Compound	Space group	Functional	εs
AlNa₂S₄Sc	No. 2	ML-r²SCAN and r²SCAN+rVV10	13